Neural-network predictions for possibly hypothetical materials (not simulated directly).

| crystal | symmetry | method | remark | result |
|---|---|---|---|---|
| CoGa in contact with a-HfO2 | - | ML-DFT-r2SCAN | a learned potential made the glass | unrelaxed work of separation 1.0 J m⁻² |
| amorphous Si-Zr-O-N (cation ratio Si:Zr = 86:14, N/(N+O) = 0.25) | - | ML-r2SCAN with HSE06's shift | a learned potential made the glass; this method failed a lab check | estimated band gap energy by the Tauc method 4.3 eV |
| amorphous Al62Si38 oxynitride with 34% N | - | ML-r2SCAN+rVV10 | a learned potential made the glass | E 168 GPa |
| orthorhombic GaInCd2Ge2N6 | Pna2_1 | ML-DFT-r2SCAN | - | ε∞ (r2SCAN) 6.2 |
| Ca10Y5Cu15O33 | P-1 | ML-DFT-r2SCAN | - | estimated band gap 0.0 eV |
| amorphous Ge–Si–Se (41 at.% Ge, 11 at.% Si and 48 at.% Se) | - | ML-DFT-HSE06 | a learned potential made the glass | estimated Eg excluding tail states 1.9 eV |
| Ge(CO3)2 | Pa-3 | ML-DFT-r2SCAN | - | bulk modulus B0 77 GPa |
| Ta6Mo5Ni | P21/m | ML-DFT-r2SCAN | - | bulk modulus B0 236 GPa |
| film of TiAl3 on CdS(000-1) | - | ML-DFT-r2SCAN | - | interface energy E_int 0.3 J m⁻² |
| GaSb/Al0.3125Ga0.6875Sb heterojunction on CdSe(110) | - | ML-HSE06+SOC | this method failed a lab check | hole barrier from GaSb into Al0.3125Ga0.6875Sb 0.1 eV |
| a-Hf0.8Ta0.2O2.1 gate dielectric on 4H-SiC | - | ML-r2SCAN with hybrid band edges | a learned potential made the glass; this method failed a lab check | electron barrier height 0.7 eV |
| trigonal ZnBa3AsCl5 | P-3c1 | ML-r2SCAN and r2SCAN+rVV10 | - | low-frequency dielectric constant 11 |